At the ML-r2SCAN+rVV10 level, a-Mg0.09Ge0.26Te0.65 (remark: a learned potential made the glass) shows an elastic modulus of 23.8 GPa.
According to ML-DFT-r2SCAN, Fe0.41Mn0.19W0.08B0.32 metallic glass (remark: a learned potential made the glass; the modulus is about 15% above a fully relaxed glass's) has an elastic modulus of 203 GPa.
At the ML-r2SCAN+rVV10 level, amorphous Mg57Si43 oxynitride with 21% N (remark: a learned potential made the glass) shows an elastic modulus of 125 GPa.
At the ML-r2SCAN+rVV10 level, a-Ta0.08Sb0.3Te0.42S0.2 (remark: a learned potential made the glass) shows an elastic modulus of 22.3 GPa.
According to ML-r2SCAN+rVV10, a-MgGeOxNy (Mg:Ge = 70:30, O:N = 75:25) (remark: a learned potential made the glass) has an elastic modulus of 120 GPa.
According to ML-r2SCAN+rVV10, a-Zr0.74Ta0.26O2.13 (remark: a learned potential made the glass) has an elastic modulus of 128 GPa.
According to ML-r2SCAN+rVV10, amorphous Mg70Co30 oxide (remark: a learned potential made the glass) has an elastic modulus of 117 GPa.
At the ML-r2SCAN+rVV10 level, amorphous La33Al32Si21B14 oxide (remark: a learned potential made the glass) shows an elastic modulus of 80 GPa.
According to ML-r2SCAN+rVV10, a-Hf0.8Al0.16Zr0.04O1.92 (remark: a learned potential made the glass) has an elastic modulus of 153 GPa.
At the ML-r2SCAN+rVV10 level, a-As0.06Te0.46Se0.48 (remark: a learned potential made the glass) shows an elastic modulus of 16.4 GPa.
According to ML-DFT-r2SCAN, Hf–Co–B metallic glass (80 at.% Hf, 10 at.% Co and 10 at.% B) (remark: a learned potential made the glass; the modulus is about 15% above a fully relaxed glass's) has an elastic modulus of 97 GPa.
According to ML-r2SCAN+rVV10, amorphous hafnium zinc indium oxide (Zn/(Hf+Zn+In) = 0.38, In/(Hf+Zn+In) = 0.17) (remark: a learned potential made the glass) has an elastic modulus of 119 GPa.
According to ML-r2SCAN+rVV10, a-P0.53Pb0.36Si0.11O1.905 (remark: a learned potential made the glass) has an elastic modulus of 39.1 GPa.
At the ML-r2SCAN+rVV10 level, a-SiLaOxNy (Si:La = 58:42, O:N = 54:46) (remark: a learned potential made the glass) shows an elastic modulus of 104 GPa.
At the ML-r2SCAN+rVV10 level, Zr0.63Si0.37 metallic glass (mass density 2.380 g cm⁻³) (remark: a learned potential made the glass) shows an elastic modulus of 136 GPa.
At the ML-DFT-r2SCAN level, Ni0.81Zr0.11Al0.08 metallic glass (remark: a learned potential made the glass; the modulus is about 15% above a fully relaxed glass's) shows an elastic modulus of 123 GPa.
At the ML-r2SCAN+rVV10 level, a-Ga0.52Ag0.15Si0.11Se0.22 (remark: a learned potential made the glass) shows an elastic modulus of 63 GPa.
At the ML-DFT-r2SCAN level, Al0.74Zr0.12B0.14 metallic glass (remark: a learned potential made the glass; the modulus is about 15% above a fully relaxed glass's) shows an elastic modulus of 109 GPa.
According to ML-r2SCAN+rVV10, a-Ge0.32Se0.15S0.53 (remark: a learned potential made the glass) has an elastic modulus of 14.6 GPa.
According to ML-r2SCAN+rVV10, amorphous As49Te25In26 (remark: a learned potential made the glass) has an elastic modulus of 32.1 GPa.
At the ML-r2SCAN+rVV10 level, a-As0.18Sb0.3Se0.28S0.24 (remark: a learned potential made the glass) shows an elastic modulus of 19.0 GPa.
According to ML-DFT-r2SCAN, amorphous Al53Cu20Hf27 (remark: a learned potential made the glass; the modulus is about 15% above a fully relaxed glass's) has an elastic modulus of 121 GPa.
At the ML-r2SCAN+rVV10 level, a-Si0.51Ba0.49O1.51 (remark: a learned potential made the glass) shows an elastic modulus of 52.3 GPa.
According to ML-r2SCAN+rVV10, a-Hf0.91Ti0.09O2 (remark: a learned potential made the glass) has an elastic modulus of 149 GPa.